Read every value below as a machine-learned estimate of what the stated method would give, not as a calculation or measurement. Some random noise has been added.

Surrogate HSE06 puts the pair binding energy for neutral pair from neutral constituents (energy cost of separating the pair) for a pair made of a substitutional Mg impurity and a substitutional Cr impurity (Mg$_\text{Si}$–Cr$_\text{Si}$) in silicon at about 1.7 eV.
What does surrogate HSE06 give for the binding energy Eb for neutral pair from neutral constituents (positive if bound) of the Se_Si–Nᵢ pair in zinc-blende GeSi (F4̄3m, an ordered alloy)? 1.3 eV.
When an antimony-on-silicon substitution complexed with interstitial chromium in ZrSiO₄ (I4₁/amd) is treated with surrogate HSE06, the E_bind (isolated defects minus complex) for neutral pair from neutral constituents is 0.7 eV.
According to surrogate HSE06, the pairing energy (energy released on pairing) for neutral pair from neutral constituents for a Ni_i-S_Si pair in diamond cubic Si (Fd-3m, no. 227) equals 0.7 eV.
For In(101) on RuO$_{2}$(110) with nitrogen at a dose of 4.1e14 cm^-2 between them (remark: not checked against measurements), we find the surrogate r²SCAN relaxed work of separation (cost per unit area of detaching the film, with the impurity on the more favourable face) to be 1.5 J/m2.
Note on Y(0001) bonded to tetragonal zirconia-type ZrO$_{2}$(001) with titanium at 0.92 monolayer coverage in between (remark: not checked against measurements): relaxed interfacial work of separation with surrogate r²SCAN is 2.1 J/m2.
With exchange and correlation described by surrogate HSE06, the binding energy (positive if they attract) (between neutral defects) for a complex of a scandium dopant on a titanium site and a hydrogen interstitial in tetragonal strontium titanium oxide (I4/mcm) is 3.3 eV.
According to surrogate r²SCAN, the best-site segregation energy (interface minus semiconductor interior) for one gallium atom in place of a host Si atom at the junction of Sc and Si(100) (remark: an idealized interface) equals -0.9 eV.
What does surrogate r²SCAN give for the relaxed work of separation (cost per unit area of detaching the film, with the impurity on the more favourable face) of ZnAl$_{2}$O$_{4}$(001) covered first with a sheet density of 6.9e14 nitrogen atoms per cm² and then with Sn(100) (remark: not checked against measurements)? 0.80 J/m2.
At the surrogate r²SCAN level, the relaxed separation energy per unit area for TiO2-terminated SrTiO$_{3}$(001) covered first with an amount of silicon equivalent to 3/4 ML and then with Pb(001) (remark: not checked against measurements) is 0.58 J/m2.
Surrogate r2SCAN+rVV10 relaxed film-substrate work of separation for Zr-terminated Zr$_{2}$SnC(0001) covered first with an amount of oxygen equivalent to 1.29 ML and then with Pb(111) (remark: this method has passed no lab check, and failed one on pairs that react): about 0.61 J/m2.
In the surrogate r²SCAN description of the Cu(001)/V-terminated V$_{2}$AlC(0001) junction incorporating 9.9 atoms/nm² of fluorine (remark: not checked against measurements), the relaxed separation work (lower of the values for leaving the impurity on the film or on the substrate) is about 0.50 J/m2.
If surrogate HSE06 is used for a Fe–Ba defect pair (FeZr–BaZr) in monoclinic ZrO₂ (P2₁/c), the resulting association energy for neutral pair from neutral constituents (energy released on pairing) is 0.45 eV.
The short answer is that the surrogate r²SCAN relaxed work of separation (impurity left on the energetically preferred surface) for Ag(001) on quartz-type SiO$_{2}$(0001) with a sheet density of 8.8e14 hydrogen atoms per cm² trapped beneath the film (remark: not checked against measurements) is about 0.3 J/m2.
